Surrogate-model predictions

## HoRh(110) on Ag2GeO3(001)
estimated r2SCAN+rVV10 results
remark: this method failed a lab check: work of separation
ideal work of separation (W_sep): 3.25 J/m²

## FeB(001) on MoN(10-10)
estimated r2SCAN+rVV10 results
ideal work of separation (W_sep): 4.02 J/m²

## Zr3Al3C5(0001) on hexagonal La(0001)
estimated r2SCAN+rVV10 results
ideal work of separation (W_sep): 2.2 J/m²

## NiGe(001) on ScTaO4(010)
estimated r2SCAN+rVV10 results
remark: this method failed a lab check: work of separation
ideal work of separation (W_sep): 0.72 J/m²